Estimates for ideal, clean interfaces

At the estimated r2SCAN+rVV10 level, a rhodium silicide (110)/Nb2Se (100) junction shows a separation work of 2.04 J m-2. According to estimated r2SCAN+rVV10, a Hf5Ge3 (10-10)/copper monotelluride (001) junction has a separation work of 2.09 J m-2. According to estimated r2SCAN+rVV10, a silver gallium sulfide (101)/AlInAs2 (100) [zincblende (110)] junction has a separation work of 1.06 J m-2. According to estimated r2SCAN+rVV10, a Pt3Ge (112)/calcium hydride bromide (001) junction (remark: this method failed a lab check: work of separation) has a separation work of 0.43 J m-2. According to estimated r2SCAN+rVV10, a nickel monoboride (010)/platinum (110) junction has a separation work of 4.19 J m-2. At the estimated r2SCAN+rVV10 level, a zirconium carbide (100)/cadmium chloride (0001) junction (remark: this method failed a lab check: work of separation) shows a separation work of 0.45 J m-2. At the estimated r2SCAN+rVV10 level, the carbon (110) (diamond type)/nickel (111) interface (remark: this method failed its lab check) shows an ideal work of separation (W_sep) of 4.65 J m-2. At the estimated r2SCAN+rVV10 level, a HfIr3 (111)/barium bromide (001) junction (remark: this method failed a lab check: work of separation) shows a separation work of 0.93 J m-2. At the estimated r2SCAN+rVV10 level, P4/mmm NbIr(101) on Fm-3m YH2(111) shows a separation work of 2.55 J m-2. According to estimated r2SCAN+rVV10, P42/mnm SnO2(110) on P42/mnm MnF2(100) has a separation work of 1.07 J m-2. According to estimated r2SCAN+rVV10, a nickel antimonide (10-11)/tantalum oxynitride (111) junction (remark: this method failed a lab check: work of separation) has a separation work of 1.38 J m-2. According to estimated r2SCAN+rVV10, the MnP-structured nickel germanide (111)/gold (001) interface (remark: this method has passed no lab check, and failed one on pairs that react) has an ideal work of separation (W_sep) of 2.35 J m-2. At the estimated r2SCAN+rVV10 level, a titanium disilicide (001) (Cmcm)/tin niobate (100) junction (remark: this method failed a lab check: work of separation) shows a separation work of 0.46 J m-2. According to estimated r2SCAN+rVV10, a Ti5Se4 (100)/Co2AlSi2 (0001) junction has a separation work of 1.23 J m-2. According to estimated r2SCAN+rVV10, a PtSn2 (111)/vanadium dihydride (111) junction has a separation work of 1.07 J m-2. At the estimated r2SCAN+rVV10 level, an Ir4Si5 (001)/molybdenum trioxide (100) junction (remark: this method failed a lab check: work of separation) shows a separation work of 1.97 J m-2. At the estimated r2SCAN+rVV10 level, a Ba3P2O8 (0001)/SiGe (110) junction shows a separation work of 0.32 J m-2. At the estimated r2SCAN+rVV10 level, a barium molybdate (101)/hexagonal molybdenum disulfide (0001) junction shows a separation work of 0.32 J m-2. According to estimated r2SCAN+rVV10, Fm-3m ZrN(100) on P4/mbm RbAlF4(001) (remark: this method failed a lab check: work of separation) has a separation work of 0.18 J m-2. According to estimated r2SCAN+rVV10, a SrNbO3 (100)/yttrium monosilicide (111) junction has a separation work of 1.71 J m-2. At the estimated r2SCAN+rVV10 level, P-3m1 CaI2(0001) on Fm-3m MgSe(100) shows a separation work of 0.21 J m-2. At the estimated r2SCAN+rVV10 level, a MgPd (111)/tetragonal germanium dioxide (100) junction (remark: this method failed a lab check: work of separation) shows a separation work of 1.54 J m-2. According to estimated r2SCAN+rVV10, an arsenic (0001)/ScAlN2 (010) [wurtzite (10-10)] junction (remark: this method failed a lab check: work of separation) has a separation work of 1.03 J m-2. At the estimated r2SCAN+rVV10 level, Pmmn Cu3Al(100) on Pm-3m MgPd(111) shows a separation work of 2.79 J m-2.